Approximate values from a learned model for known or invented materials (not simulated directly).

tetragonal GeO2 (110)/rhombohedral Ga2O3 (0001) interface | ML-r2SCAN+rVV10 (remark: this method failed a lab check) | work of separation 0.63 J/m²
MoSi2-type TaNi2 (001)/orthorhombic Bi2TeO6 (110) interface | ML-r2SCAN+rVV10 (remark: this method failed a lab check) | work of separation 2.93 J/m²
cubic GaP (110)/orthorhombic CoAsS (010) interface | ML-r2SCAN+rVV10 (remark: this method failed a lab check) | work of separation 1.01 J/m²
P63/mmc TaS2(0001) on Fm-3m RbF(100) | ML-r2SCAN+rVV10 (remark: this method failed a lab check) | work of separation 0.25 J/m²
I4/mmm Na2HgO2(001) on F-43m AlP(110) | ML-r2SCAN+rVV10 (remark: this method failed a lab check) | work of separation 0.42 J/m²
C2/m As2Te3(100) on R-3m KErS2(0001) | ML-r2SCAN+rVV10 (remark: this method failed a lab check) | work of separation 0.26 J/m²
tetragonal MgF2 (110)/orthorhombic CaZrO3 (100) interface | ML-r2SCAN+rVV10 (remark: this method failed a lab check) | work of separation 1.43 J/m²
tetragonal CoPt (001)/h-YInO3 (11-20) interface | ML-r2SCAN+rVV10 (remark: this method failed a lab check) | work of separation 1.94 J/m²